Surrogate-model predictions

## 4H-SiC (P6₃mc), iron interstitial neighboring antimony on the carbon site (Feᵢ–Sb_C)
ML-predicted HSE06 results
remark: shallow levels aren't counted
(3+/2+) level relative to the valence band maximum: 0.02 eV

## α-quartz SiO2 (P3221), interstitial Fe next to interstitial H
ML-estimated HSE06 results
remark: shallow levels aren't counted
(+/0) level relative to the valence band maximum: 4.81 eV

## sapphire (Al₂O₃), manganese on the aluminum site neighboring carbon on the oxygen site (MnAl–CO)
ML-predicted HSE06 results
remark: shallow levels aren't counted
(3+/2+) level relative to the valence band maximum: 1.99 eV

## zincblende SiGe (F4̄3m), iron interstitial neighboring phosphorus on the silicon site (Feᵢ–P_Si), long-range-ordered alloy
ML-HSE06 results
remark: shallow levels aren't counted
(+/0) level relative to the valence band maximum: 1.09 eV